Properties predicted by machine learning for possibly hypothetical materials:

We ran ML-r²SCAN on amorphous Ta2O5-In2O3-MgO (30.2 mol% Ta2O5 and 28.6 mol% In2O3, balance MgO) (remark: a learned potential made the glass) and found that its static dielectric constant is 17.

When amorphous Al2O3-HfO2-Y2O3 (36.7 mol% Al2O3 and 7.2 mol% Y2O3, balance HfO2) is calculated with ML-r²SCAN (remark: a learned potential made the glass), the static dielectric constant is 14.

We ran ML-r²SCAN on amorphous Mg67S28Si5 (remark: a learned potential made the glass) and found that its static dielectric constant is 12.

When amorphous Si0.67La0.33OxNy (N/(N+O) = 0.2) is calculated with ML-r²SCAN (remark: a learned potential made the glass), the static dielectric constant is 12.

When amorphous As31Sb7Se62 is calculated with ML-r²SCAN (remark: a learned potential made the glass), the static dielectric constant is 13.

When amorphous TiO2-B2O3-SiO2 (20.5 mol% B2O3 and 13.3 mol% SiO2, balance TiO2) is calculated with ML-r²SCAN (remark: a learned potential made the glass), the static dielectric constant is 13.

When amorphous Mo77Ta15La8 oxide is calculated with ML-r²SCAN (remark: a learned potential made the glass), the static dielectric constant is 14.

When amorphous B2O3-SiO2-GeO2 (35 mol% GeO2 and 25 mol% B2O3, balance SiO2) is calculated with ML-r²SCAN (remark: a learned potential made the glass), the static dielectric constant is 4.2.

When amorphous Si0.81Zn0.19O1.81 is calculated with ML-r²SCAN (remark: a learned potential made the glass), the static dielectric constant is 4.8.

We ran ML-r²SCAN on amorphous SiO2-Al2O3-MgO-TiO2 (22.9 mol% MgO, 14.9 mol% TiO2 and 14.3 mol% Al2O3, balance SiO2) (remark: a learned potential made the glass) and found that its static dielectric constant is 7.5.

We ran ML-r²SCAN on amorphous SrO-CaO-Nb2O5 (37.4 mol% CaO and 7 mol% Nb2O5, balance SrO) (remark: a learned potential made the glass) and found that its static dielectric constant is 15.

When amorphous Ge26Si8Ti66 is calculated with ML-r²SCAN (remark: a learned potential made the glass), the static dielectric constant is 17.

When amorphous Al0.58Hf0.22Zr0.2OxNy (N/(N+O) = 0.07) is calculated with ML-r²SCAN (remark: a learned potential made the glass), the static dielectric constant is 14.

We ran ML-r²SCAN on amorphous Si0.68Mg0.26B0.06OxNy (N/(N+O) = 0.37) (remark: a learned potential made the glass) and found that its static dielectric constant is 7.2.

We ran ML-r²SCAN on amorphous Ta2O5/Ga2O3-doped ZnO (8.8 mol% Ta2O5 and 8.2 mol% Ga2O3) (remark: a learned potential made the glass) and found that its static dielectric constant is 15.

We ran ML-r²SCAN on amorphous As23Sb6Sn8Te63 (remark: a learned potential made the glass) and found that its static dielectric constant is 35.

When amorphous Bi47Ta41Ti12 oxide is calculated with ML-r²SCAN (remark: a learned potential made the glass), the static dielectric constant is 26.

When amorphous Al2O3-MgO-HfO2 (33.6 mol% MgO and 26.6 mol% HfO2, balance Al2O3) is calculated with ML-r²SCAN (remark: a learned potential made the glass), the static dielectric constant is 11.

We ran ML-r²SCAN on amorphous Mg46Te54 (remark: a learned potential made the glass) and found that its static dielectric constant is 13.

When amorphous B0.58Al0.24Hf0.18OxNy (N/(N+O) = 0.3) is calculated with ML-r²SCAN (remark: a learned potential made the glass), the static dielectric constant is 8.

We ran ML-r²SCAN on amorphous B58S10Y32 (remark: a learned potential made the glass) and found that its static dielectric constant is 16.

We ran ML-r²SCAN on amorphous Ba0.35Si0.31Al0.24B0.1OxNy (N/(N+O) = 0.34) (remark: a learned potential made the glass) and found that its static dielectric constant is 11.

We ran ML-r²SCAN on amorphous S7Sb15Se78 (remark: a learned potential made the glass) and found that its static dielectric constant is 13.

When amorphous K2O/ZrO2-doped WO3 (17 mol% K2O and 7 mol% ZrO2) is calculated with ML-r²SCAN (remark: a learned potential made the glass), the static dielectric constant is 10.

We ran ML-r²SCAN on amorphous HfO2-ZrO2-Y2O3 (24.2 mol% ZrO2 and 5.3 mol% Y2O3, balance HfO2) (remark: a learned potential made the glass) and found that its static dielectric constant is 20.

We ran ML-r²SCAN on amorphous Ni90Si10 oxide (remark: a learned potential made the glass) and found that its static dielectric constant is 11.

When amorphous Ta2O5-ZrO2-SiO2-Al2O3 (30 mol% ZrO2, 27.1 mol% SiO2 and 5 mol% Al2O3, balance Ta2O5) is calculated with ML-r²SCAN (remark: a learned potential made the glass), the static dielectric constant is 14.

We ran ML-r²SCAN on amorphous Lu73Ge17Ca10 oxide (remark: a learned potential made the glass) and found that its static dielectric constant is 14.

We ran ML-r²SCAN on amorphous Ni94Ta6 oxide (remark: a learned potential made the glass) and found that its static dielectric constant is 13.

We ran ML-r²SCAN on amorphous Si62Ta20La15Ge3 oxynitride with 40% N (remark: a learned potential made the glass) and found that its static dielectric constant is 12.

We ran ML-r²SCAN on amorphous Ga2O3-GeO2-Al2O3 (31.6 mol% Ga2O3 and 15.4 mol% Al2O3, balance GeO2) (remark: a learned potential made the glass) and found that its static dielectric constant is 9.

When amorphous S16Ge28Se39Te17 is calculated with ML-r²SCAN (remark: a learned potential made the glass), the static dielectric constant is 10.